Estimated by a model fitted to DFT

crystal & functional & remark & ideal work of separation (W_sep) [J m⁻²] \\
\hline
CdTe (110) with a Co2FeAl (110) overlayer & estimated r2SCAN+rVV10 & this method failed a lab check: work of separation & 1.34 \\
Al5C3N (0001) with a Ge (111) overlayer & estimated r2SCAN+rVV10 & - & 0.89 \\
Cu2SiS3 (010) with an InP (110) overlayer & estimated r2SCAN+rVV10 & - & 0.54 \\
Pnma Ni2Si(101) on Cmc21 BaMgF4(010) & estimated r2SCAN+rVV10 & this method failed a lab check: work of separation & 0.53 \\
BaTe (100) with a TiO2 (112) [I41/amd] overlayer & estimated r2SCAN+rVV10 & - & 0.45 \\
KF (100) with a TaN (10-11) [P-6m2] overlayer & estimated r2SCAN+rVV10 & this method failed a lab check: work of separation & 0.78 \\
MgF2 (100) with a ZrSi2 (010) overlayer & estimated r2SCAN+rVV10 & this method failed a lab check: work of separation & 0.71 \\
P63/mmc Ti3Al(10-10) on P63/mmc SrIn2P2(0001) & estimated r2SCAN+rVV10 & this method failed a lab check: work of separation & 2.65 \\